ML-r2SCAN predicts that Pd2CoZn49La14(110) (Cmc21) has a specific surface energy of 1.07 J m⁻². ML-r2SCAN gives Tl2C3N6(01-12) (R-3c) a specific surface energy of 0.22 J m⁻². ML-r2SCAN gives the (001) surface of Sc3Ag4Ge4 (Immm) a specific surface energy of 1.17 J m⁻². ML-r2SCAN gives In7Zn8ScP8S8(110) (P1) a specific surface energy of 0.59 J m⁻². ML-r2SCAN gives InCa2S3(10-10) (P-3m1) a specific surface energy of 0.60 J m⁻². ML-r2SCAN+rVV10 predicts that ReTa5Cs6OCl4F30(10-1) (P1) has a specific surface energy of 0.17 J m⁻². ML-r2SCAN gives CuLu2Se4(111) (Fd-3m) a specific surface energy of 0.60 J m⁻². ML-r2SCAN+rVV10 gives Bi3Y4(110) (I-43d) a specific surface energy of 1.07 J m⁻². ML-r2SCAN+rVV10 gives Pb3TlTe4(130) (Cmmm) a specific surface energy of 0.36 J m⁻². ML-r2SCAN predicts that Rh3FeGe6(10-10) (P-3m1) has a specific surface energy of 1.03 J m⁻². ML-r2SCAN+rVV10 gives In3Se(11-23) (R-3m) a specific surface energy of 0.48 J m⁻². ML-r2SCAN gives Co9Hf2Nd(211) (I4/mmm) a specific surface energy of 2.08 J m⁻². ML-r2SCAN predicts that Pd3Zr2Sc(10-13) (P-3m1) has a specific surface energy of 1.47 J m⁻². ML-r2SCAN gives BeTeO4(01-12) (P3121) a specific surface energy of 0.74 J m⁻². ML-r2SCAN gives ZrTa6(0001) (P-31m) a specific surface energy of 2.47 J m⁻². ML-r2SCAN predicts that Ti2CO(11-20) (R3m) has a specific surface energy of 2.39 J m⁻².